Estimates, from a fitted model

# ML-estimated thermal expansion coefficient [10⁻⁶/K]; ML-estimated volume per atom V₀ [Å³ per atom]; ML-estimated Debye temperature Θ_D [K]; ML-estimated heat conductivity [W m⁻¹ K⁻¹]
Be3La2Si6O18: 4.1 11.78 600 3.5
Nd0.778Yb0.003Na0.1Lu0.219P0.9O4: 9.2 12.52 470 2.5
KPHgO4: 19.4 14.72 270 1.6
Eu2Cu4As3 (europium copper arsenide) (space group P-62m): 17.5 18.31 220 7.7
ErMgGe: 13.9 21.7 320 12
InScO3 (indium scandium oxide): 7.6 12.48 510 14
CsGaSi2O6: 10.7 15.66 390 2.7
Pb0.8Sr0.2TiO3 (lead strontium titanium oxide): 7.8 12.59 360 1.9